Estimates for ideal, clean interfaces

Crystal, Method, Remark, Ideal work of separation (W_sep) [J/m²]
cubic CoSi(100)/tetragonal V8N(110), ML-estimated r2SCAN+rVV10, -, 4.6
hexagonal Re(0001)/orthorhombic ScAlO3(100), ML-estimated r2SCAN+rVV10, this method failed a lab check: work of separation, 1.7
I41/amd Sn(101) on I-42d CuGaSe2(103), ML-estimated r2SCAN+rVV10, this method failed a lab check: work of separation, 0.9
Pm-3m HoTl(100) on Pm-3m SrTiO3(100), ML-estimated r2SCAN+rVV10, this method failed a lab check: work of separation, 3.4
orthorhombic SiS2(010)/orthorhombic YScO3(001), ML-estimated r2SCAN+rVV10, -, 0.4
orthorhombic SrRuO3(010)/orthorhombic SiS2(010), ML-estimated r2SCAN+rVV10, this method failed a lab check: work of separation, 0.8
tetragonal TaNi2(112)/orthorhombic Si2CN4(100), ML-estimated r2SCAN+rVV10, this method failed a lab check: work of separation, 2.6
Fm-3m ThP(100) on Immm LiC(011), ML-estimated r2SCAN+rVV10, this method failed a lab check: work of separation, 0.9